Machine-learning estimates, not calculations

sinoite (Si2N2O), complex formed by a Cl-on-O substitution and a Ca-on-Si substitution; surrogate HSE06 (remark: shallow levels aren't counted); transition level above valence band (0/-1): 1.78 eV
monoclinic ZrO2 [P21/c], Ba on Zr's site next to interstitial N; ML-HSE06 (remark: shallow levels aren't counted); transition level above valence band (+1/0): 1.55 eV
2H-WS2 [#194], complex formed by a F-on-S substitution and a Br-on-S substitution; surrogate HSE06 (remark: shallow levels aren't counted); transition level above valence band (+2/+1): 0.24 eV
3C-SiC, complex formed by a S-on-C substitution and a N-on-Si substitution; ML-predicted HSE06 (remark: shallow levels aren't counted); transition level above valence band (+3/+2): 0.29 eV
AlN, complex formed by a Si-on-Al substitution and a Fe-on-Al substitution; ML-HSE06 (remark: shallow levels aren't counted); transition level above valence band (+1/0): 2.74 eV
theta-Al2O3, complex formed by an interstitial Mn atom and an interstitial Mn atom; ML-predicted HSE06 (remark: shallow levels aren't counted); transition level above valence band (+1/0): 4.56 eV
zircon-type ZrSiO4, complex formed by an interstitial C atom and a F-on-O substitution; surrogate HSE06 (remark: shallow levels aren't counted); transition level above valence band (-1/-3): 6.06 eV
fluorite CaF2, complex formed by a Ca vacancy and a B-on-Ca substitution; estimated HSE06 (remark: shallow levels aren't counted); transition level above valence band (-1/-3): 8.31 eV